Estimates, from a fitted model

# ML-estimated high-frequency permittivity; ML-estimated maximum zone-centre phonon frequency [cm⁻¹]; ML-estimated elastic modulus [GPa]; ML-estimated bulk modulus [GPa]
TmH3: 6.9, 1528, 137, 91
Ca2.71Sm1.29Bi3 intermetallic: 13.7, 187, 62, 42.4
Al0.41In0.049Si0.001Ga0.54N: 4.68, 771, 277, 195
CoP2S6 (C2/c, No. 15): 6.1, 591, 36.0, 23.7
lead magnesium niobium oxide Pb1.83Mg0.19Nb1.81O6.39 (Fd-3m, No. 227): 5.7, 880, 112, 102
Cs3F25S3Ti: 1.95, 993, 13.9, 10.1
FeO8RbW2: 3.50, 1010, 55, 38.3
vanadium gallium sulfide VGaS4: 6.2, 484, 38.4, 25.9
IOTb: 4.57, 488, 58, 40.7
lanthanum niobium selenide LaNbSe4: 10.1, 274, 65, 62
AlN0.99O0.01: 4.17, 741, 323, 212
manganese iron oxide Mn0.7Fe0.3O: 4.95, 443, 134, 141
Fe0.88Cu0.12Cr2S4: 11.9, 383, 98, 84
LiZrF5: 2.16, 639, 70, 42.1
LiMoS4·3H2O: 3.43, 2553, 17.7, 13.1
silver hydride AgH: 7.6, 1050, 52, 55
rubidium tantalum niobium oxide RbTa0.6Nb0.4O3: 4.48, 674, 174, 110
Rb3IrCl7: 3.21, 336, 18.3, 14.1
CrFePS (P4/nmm, No. 129): 19.1, 444, 194, 118
PbSi0.2Ti0.8O3: 5.5, 904, 102, 77
rhodium selenide Rh2Se3: 23.1, 276, 141, 119
copper iodide CuI2: 6.9, 184, 22.9, 17.6
thulium neodymium iodide Tm0.98Nd0.02I3: 4.29, 174, 21.7, 14.9
LiNbO5Si: 3.68, 1080, 155, 93
GaAsS4: 5.5, 439, 33.9, 22.2
neodymium iridium cobalt oxide Nd2IrCoO6: 6.7, 624, 133, 170
silver bismuth telluride Ag5Bi3Te7: 21.6, 139, 38.0, 35.9
Mn7O12Sb: 5.7, 664, 152, 164
gallium thallium nitride Ga0.9Tl0.1N: 5.4, 728, 247, 185
sodium gold bromide NaAu3Br10: 5.6, 274, 14.5, 13.2
B3LiN10Sr6Ti2: 4.79, 1650, 106, 86
NiP0.96As0.04S3: 7.3, 593, 55, 32.5